# Neural-network predictions for materials that may not exist

[ML-r²SCAN] Sn3W on amorphous HfO2 (remark: a learned potential made the glass): work of separation W_sep without relaxation = 0.48 J/m²
[ML-r²SCAN] melt-quenched amorphous Mg0.51Si0.49OxNy (N/(N+O) = 0.18) (remark: a learned potential made the glass): zero-frequency dielectric constant = 8.1
[ML-r2SCAN+rVV10 with HSE06 band edges] RbSmS2(10-11)/BaB2Se6(001) (remark: 4f levels left out): valence band offset Ev(RbSmS2) − Ev(BaB2Se6) = 0.20 eV
[ML-r²SCAN] C14H20Se4 (P21/c), (21-1) surface, from the bulk band edges: ionization energy = 5.10 eV
[ML-r2SCAN+rVV10 with HSE06 band edges] Rh(001) on ZnO(10−10) (wurtzite structure): electron barrier height = 0.44 eV
[ML-r²SCAN] SiO2/HfO2 (amorphous, oxide dipole layer with Ta/Ra = 75/25) (remark: a learned potential made the glass; this method failed a lab check; the HfO2 is largely crystalline): shift in threshold voltage = -0.555 V
[ML-PBEsol] LuGa3 (#221): incompressibility = 81 GPa
[ML-r²SCAN] AgAu4Zn4 (#187): E_f = -0.16 eV atom⁻¹
[ML-r2SCAN with hybrid band edges] a-Hf0.9Ti0.1O2/In2AsP (remark: a learned potential made the glass; this method failed a lab check): conduction-edge offset (Hf0.9Ti0.1O2 minus In2AsP) = 2.64 eV
[ML-r²SCAN] InGaP2(001) contacted by V2B3: interfacial energy per unit area (γ_int) = 1.54 J/m²
[ML-HSE06 on a learned potential's paths] BiPO4 (#88), Bi vacancy diffusion, ion charge: 3, path: the easiest: migration barrier Em = 2.93 eV
[ML-r2SCAN+rVV10] amorphous Nb67Hf33 oxide (remark: a learned potential made the glass): volumetric mass density = 5.65 g/cm^3